ML estimates for real and hypothetical materials

ML-r²SCAN run on Lu3Ga5O12 (space group Ia-3d), at 300 K finished: lattice thermal conductivity κ_pure of isotopically pure material = 5.3 W/m·K
ML-r2SCAN+rVV10 run on Cs2Ce2PaS6 (space group C2/m) finished: hole effective mass = 48 mₑ
an ML model of the study of adsorption in HSE06+D4 (starting from r2SCAN's structures) run on TlSn2Sb(001) surface (space group I-42d) finished: adsorption energy E_ads of OH calculated using HSE06 with the D4 dispersion correction = 0.09 eV
ML-r²SCAN run on Mg9In27Cu4AgPd7 (space group P-62m) finished: E_form = -0.26 eV atom⁻¹